Surrogate-model predictions

- beta-Si3N4 [#176], (I_N + V_Si) complex: ML-estimated HSE06 binding energy (I_N^{+2} + V_Si^{-4} ⇌ (I_N-V_Si)^{-2}, positive means attraction) 6.3 eV
- HfZrO4 [#7], (Zr_O + V_Hf) complex, an ordered alloy: estimated HSE06 binding energy (E_F at the CBM, positive means attraction) 0.58 eV
- bixbyite In2O3 [Ia-3], Be on In's site next to Zr on In's site: ML-predicted HSE06 binding energy (Be_In^{0} + Zr_In^{+1} ⇌ (Be_In-Zr_In)^{+1}, positive means attraction) 0.2 eV
- hexagonal La2O3 [P-3m1], Ca on La's site next to interstitial F: ML-HSE06 binding energy (Ca_La^{-1} + F_i^{-1} ⇌ (Ca_La-F_i)^{-2}, positive means attraction) 0.12 eV